A fitted model's guesses for materials that may not exist (not calculations)

formula & theory & remark & barrier height for electrons going from GaAs0.875P0.125 to Hg0.1875Mg0.8125S0.75Se0.25 [eV] \\
\hline
junction between GaP0.125As0.875 and Hg0.1875Mg0.8125S0.75Se0.25 grown on Ge(001) & ML-HSE06 with spin–orbit coupling & this method failed a lab check & -0.2 \\